Q: What does ML-DFT (r2SCAN) give for MgSc2In3Pd6 [P-3m1]?
A: The elastic shear modulus is 36.1 GPa.